## Hf3Ir2 (space group Pnma, no. 62)
ML-DFT (r2SCAN) results
predicted band gap: 0.0 eV

## AcGe3Tc (space group Fm-3m, no. 225)
ML-DFT (r2SCAN) results
predicted band gap: 0.0 eV

## Ag8AuIn10S22Ta (space group P-1, no. 2)
ML-DFT (r2SCAN) results
predicted band gap: 0.5 eV

## Ge3Ho4Mn6Ni25Se2 (space group R-3m, no. 166)
ML-DFT (r2SCAN) results
remark: 4f levels left out
predicted band gap: 0.0 eV

## CeLiO4Ti (space group P2_1/m, no. 11)
ML-r2SCAN+U results
predicted band gap: 1.1 eV

## CSbY2 (space group R-3m, no. 166)
ML-DFT (r2SCAN) results
predicted band gap: 0.0 eV

## GeMgN5Si6Ti4 (space group P4mm, no. 99)
ML-DFT (r2SCAN) results
predicted band gap: 0.0 eV

## N4ThZr3 (space group Pm-3m, no. 221)
ML-DFT (r2SCAN) results
predicted band gap: 0.0 eV

## Cu8LaTi3 (space group R3m, no. 160)
ML-DFT (r2SCAN) results
predicted band gap: 0.0 eV

## MgHf2S4 (space group C2/m)
ML-DFT (r2SCAN) results
predicted band gap: 0.0 eV

## CaCoY2 (space group Pnma, no. 62)
ML-DFT (r2SCAN) results
predicted band gap: 0.0 eV

## O6SrV2 (space group Pmm2, no. 25)
ML-r2SCAN+rVV10 results
predicted band gap: 2.4 eV